Surrogate-model predictions

tetragonal ZrO$_{2}$, Fe hopping between interstitial positions, triply positive | estimated DFT (r2SCAN) | migration barrier: 2.26 eV
β-Ga$_{2}$O$_{3}$, diffusion of Ga-site Lu via Ga vacancies, triply negative | ML-hybrid DFT (HSE06) | migration barrier: 2.13 eV
corundum Al$_{2}$O$_{3}$, diffusion of O-site As via O vacancies, singly positive | ML-estimated DFT (r2SCAN) | migration barrier: 2.93 eV
anatase TiO$_{2}$, Ta hopping between interstitial positions, net charge +5 | ML-DFT (r2SCAN) | migration barrier: 2.31 eV
ordered zinc blende In$_{0.5}$Ga$_{0.5}$As, B hopping between interstitial positions, singly negative | ML-predicted hybrid DFT (HSE06) | migration barrier: 1.11 eV
bixbyite In$_{2}$O$_{3}$, N hopping between interstitial positions, singly positive | ML-predicted DFT (r2SCAN) | migration barrier: 1.72 eV
rutile GeO$_{2}$, diffusion of O-site Se via O vacancies, net charge 0 | estimated DFT (r2SCAN) | migration barrier: 3.72 eV
TaC (Fm-3m), Si migration by the vacancy mechanism, rock-salt, on Ta's site, paired with a vacancy of Ta | ML-predicted DFT (r2SCAN) | migration barrier: 4.55 eV